{"formula": "Ir5AlSi", "sg": "P4/mmm", "xc": "ML-PBEsol with spin–orbit coupling", "phonon-limited resistivity at 300 K [μΩ cm]": 34.6}
{"formula": "rhombohedral ZrYN2", "sg": "R-3m, no. 166", "xc": "ML-r²SCAN", "phonon-limited resistivity at 300 K [μΩ cm]": 14.5}
{"formula": "tetragonal SnAlRh2", "sg": "I4/mmm, no. 139", "xc": "ML-GGA-PBEsol", "phonon-limited resistivity at 300 K [μΩ cm]": 9.4}
{"formula": "Cr2Ru6RhO18", "sg": "Fmmm", "xc": "ML-r²SCAN", "phonon-limited resistivity at 300 K [μΩ cm]": 35.1}